amorphous Ge-Mg-O (cation ratio Ge:Mg = 60:40)
functional: ML-r2SCAN+rVV10
remark: a learned potential made the glass
E: 89 GPa

Ca$_2$Hf$_5$Mg$_2$O$_{15}$ (space group P4/nbm, No. 125)
functional: ML-DFT (r2SCAN)
mean linear CTE at room temperature: 8.5 10⁻⁶/K

Y$_2$O$_3$ (space group P$\bar{3}$m1, No. 164), (01$\bar{1}$1) face, from the bulk band edges
functional: ML-hybrid DFT (HSE06)
E$_{vac}$ − E$_{VBM}$: 6.51 eV

Ti$_2$Au$_2$In (space group C2/m, No. 12)
functional: ML-DFT (r2SCAN)
E$_f$: -0.38 eV per atom

NiPtGeMg (space group Pmmm)
functional: ML-DFT (r2SCAN)
E$_f$: -0.42 eV per atom

amorphous Ba49Y26Nb25 oxide
functional: ML-r2SCAN+rVV10
remark: a learned potential made the glass
density ρ: 5.15 g/cm^3

BaNb$_{31}$ (space group Pcc2, No. 27)
functional: ML-DFT-PBEsol
estimated electronic band gap: 0.00 eV

Sc$_8$Au$_4$Ga$_3$Sn (space group P4/mmm, No. 123), (110) face
functional: ML-DFT (r2SCAN)
E$_{surf}$: 1.19 J m-2

Li$_4$IrO$_5$ (space group P$\bar{1}$, No. 2), (001) face
functional: ML-DFT (r2SCAN)
E$_{surf}$: 0.74 J m-2

Rb$_{12}$VFe$_3$F$_{24}$ (space group P$\bar{1}$, No. 2)
functional: ML-r2SCAN+U and HSE06
ε$_s$: 7.4

Mg$_2$GeO$_4$ (space group Imma, No. 74)
functional: ML-DFT (r2SCAN)
remark: without LO-TO splitting
top zone-centre optical mode: 738 1/cm

NdRhSe (space group P6$_3$/mmc, No. 194), (10$\bar{1}$0) face
functional: ML-DFT (r2SCAN)
WF: 3.72 eV

amorphous In45Sn32As23 oxide
functional: ML-r2SCAN+rVV10
remark: a learned potential made the glass
E: 102 GPa

swedenborgite BaCaCo$_4$O$_7$
functional: ML-hybrid DFT (HSE06)
electronic contribution to the dielectric constant: 4.49

Tl5SrTiNbSe8 (space group P21212), (001) surface
functional: ML-r2SCAN+rVV10
E$_{surf}$: 0.28 J m-2

Pd4Ba3As4 (space group Immm)
functional: ML-hybrid DFT (HSE06)
estimated electronic band gap: 0.00 eV

CdCrC$_2$ (space group Pna2$_1$, No. 33), Fe atom occupying a Cr lattice site (FeCr)
functional: ML-hybrid DFT (HSE06)
remark: further charges may be stable
E(+1/0) - E$_{VBM}$: 0.40 eV

amorphous Al$_{18.5}$Ba$_{15.5}$Si$_{9.1}$O$_{47.8}$N$_{9.1}$
functional: ML-DFT (r2SCAN)
remark: a learned potential made the glass
zero-frequency dielectric constant: 11.0

Os(0001) on CaO(110) (rock salt structure)
functional: ML-r2SCAN+rVV10 with HSE06 band edges
Schottky barrier to the conduction band: 2.27 eV

Sr$_2$(C$_2$O$_4$)Cl$_2$·2H$_2$O (space group C2/m, No. 12)
functional: ML-DFT (r2SCAN)
electronic contribution to the dielectric constant: 2.69

YRh3As (space group I4mm), (112) surface
functional: ML-DFT (r2SCAN)
E$_{ads}$(C) from r2SCAN: 1.56 eV

SrGa3Cr9O19 (space group P63/mmc)
functional: ML-r2SCAN+U
E$_f$: -2.38 eV per atom

amorphous magnesium-antimony-tellurium (15 at.% Mg, 22 at.% Sb and 63 at.% Te)
functional: ML-r2SCAN+rVV10
remark: a learned potential made the glass
density ρ: 5.44 g/cm^3

trigonal Co$_2$AlSi$_2$ (01$\bar{1}$1)/cubic Sc$_2$O$_3$ (110)
functional: ML-r2SCAN+rVV10 with HSE06 band edges
remark: this method failed a lab check
Schottky barrier to the conduction band: 1.61 eV

TiSe$_2$/monolayer BiOCl junction
functional: ML-r2SCAN+rVV10 with HSE06 band edges
remark: this method failed a lab check
Schottky barrier to the conduction band: 0.79 eV

cobalt-phosphorus glass (65 at.% Co and 35 at.% P)
functional: ML-DFT (r2SCAN)
remark: a learned potential made the glass
density ρ: 7.41 g/cm^3

Ag$_4$Mg$_3$Hf$_3$Sb$_2$O$_{16}$ (space group Cm, No. 8)
functional: ML-HSE06, on the structure from r2SCAN+U
electronic contribution to the dielectric constant: 3.74

trigonal Cs$_2$PtC$_2$ (10$\bar{1}$0) deposited on monoclinic TiS$_3$ (001)
functional: ML-r2SCAN+rVV10
remark: this method failed a lab check
work of separation W$_{sep}$: 0.47 J m-2

In0.625Ga0.375P/MgTe on GaSb(001)
functional: ML-HSE06 with spin–orbit coupling
remark: this method failed a lab check
valence-band offset (In$_{0.625}$Ga$_{0.375}$P minus MgTe): 0.54 eV

In$_{0.375}$Ga$_{0.625}$As$_{0.8125}$Sb$_{0.1875}$/In$_{0.25}$Ga$_{0.75}$As$_{0.4375}$Sb$_{0.5625}$ heterostructure, pseudomorphic on InP(001)
functional: ML-HSE06 with spin–orbit coupling
remark: this method failed a lab check
valence-band offset (In$_{0.375}$Ga$_{0.625}$As$_{0.8125}$Sb$_{0.1875}$ minus In$_{0.25}$Ga$_{0.75}$As$_{0.4375}$Sb$_{0.5625}$): -0.33 eV

amorphous Hf$_{23.6}$Te$_{5.4}$Si$_{4.3}$Zr$_{2.5}$O$_{50.2}$N$_{14.1}$
functional: ML-r2SCAN+rVV10
remark: a learned potential made the glass
E: 128 GPa

Y6Si2PbNi3 (space group C2/m)
functional: ML-r2SCAN+rVV10
estimated electronic band gap: 0.00 eV